Calculated results with some random noise added

Crystal  Symmetry  Case  Theory  Remark  Result
Hf0.5Zr0.5O2 in hafnia's polar orthorhombic form, with Hf and Zr in alternate (001) planes  -  substitutional Y on the Hf sublattice beside Sr at a Hf site  approximate HSE06  -  position of the 0/-1 level above the VBM 1.34 eV
3C-SiC  -  B_Si-B_Si complex  approximate HSE06  -  -1/-2 ionization level above the VBM 1.03 eV
monoclinic HfO2  -  Nb occupying one Hf site with interstitial N as its nearest neighbour  approximate HSE06  Nb_Hf–N_i(-3) can rearrange into a lower defect; Nb_Hf–N_i can rearrange into a lower defect  transition level above valence band (-3/-4) 5.42 eV
c-Si  -  Sb on Si's site next to interstitial C  approximate HSE06  -  E(+2/+1) − E_VBM 0.05 eV
zinc-blende GaAs  F-43m  Si_Ga substitutional defect with S substituting for As as its nearest neighbour  approximate HSE06  -  association energy for S_As(+1) + Si_Ga(+1) + 2 e⁻ → S_As–Si_Ga(0) -0.07 eV
bixbyite Y2O3  -  vacancy on the Y sublattice adjacent to N occupying one O site  approximate HSE06  -  binding energy (positive if they attract) (N_O(+4) + v_Y(0) → N_O–v_Y(+4)) 4.99 eV
β-Ga2O3  -  Mg_Ga-Zn_Ga pair  approximate HSE06  -  binding energy (positive if they attract) (Fermi level at the conduction band's bottom) -0.19 eV
InGaZnO4  P2/m  complex of substitutional F on the O sublattice and N in place of one O atom, an ordered alloy  approximate HSE06  F_O–N_O(+4) may not be converged; N_O(+5) may not be converged  complex binding energy with E_F at the valence band's top -2.99 eV